Estimated by a model fitted to DFT

P6/mmm YB2(10-11) on Cmcm Zr3AlN(010) | ML-r²SCAN+rVV10 | W_sep 2.95 J/m²
tetragonal AlInP₂(100) [zincblende (110)]/cubic Rb₂TeCl₆(110) interface | ML-r²SCAN+rVV10 | W_sep 0.82 J/m²
tetragonal ZnAl₂Te₄(100)/cubic RuSe₂(100) interface | ML-r²SCAN+rVV10 | W_sep 0.63 J/m²
hexagonal Ru₂B₃(10-12)/trigonal Te(10-10) interface | ML-r²SCAN+rVV10 (remark: this method failed a lab check: work of separation) | W_sep 2.04 J/m²
cubic HfN(100)/cubic SrTl(110) interface | ML-r²SCAN+rVV10 | W_sep 1.26 J/m²
Ba(110) on AlF3(11−20) (rhombohedral trifluoride structure) | ML-r²SCAN+rVV10 (remark: this method failed a lab check: a work of adhesion's change between two substrates) | W_sep 0.61 J/m²
orthorhombic Y₃Ge₄(001)/tetragonal CoF₂(100) interface | ML-r²SCAN+rVV10 (remark: this method failed a lab check: work of separation) | W_sep 1.72 J/m²
Pm-3m SrMg(110) on R-3m PdCoO2(01-12) | ML-r²SCAN+rVV10 | W_sep 2.45 J/m²
cubic Co(100)/tetragonal BaTiO₃(100) interface | ML-r²SCAN+rVV10 (remark: this method failed a lab check: work of separation) | W_sep 2.05 J/m²
Fm-3m Pt(111) on P21/c BaO2H2(001) | ML-r²SCAN+rVV10 (remark: this method failed a lab check: work of separation) | W_sep 0.89 J/m²
cubic SrHg(100)/tetragonal CuAlTe₂(001) interface | ML-r²SCAN+rVV10 (remark: this method failed a lab check: work of separation) | W_sep 1.44 J/m²
cubic BaMoO₃(111)/cubic K₂Te(111) interface | ML-r²SCAN+rVV10 (remark: this method failed a lab check: work of separation) | W_sep 0.85 J/m²